Estimates, from a fitted model

Columns: ML-estimated atomic volume [Å³]; ML-estimated Debye temperature Θ_D [K]
cubic CaTi4Zn0.06Pd2.94O12 (Im-3, no. 204) is 10.51 570
K(NiTe)2 is 23.7 170
H8PtC4I4O2 is 17.42 150
Cd2Sb4Sr3 is 31.7 200
Sr4Cs3S9C3F5 is 24.2 200
Mg2Re3Si4 is 14.53 420
triclinic H7O6IClN (P-1, no. 2) is 11.33 230
MgLi4S2O9 (P21/c) is 10.65 550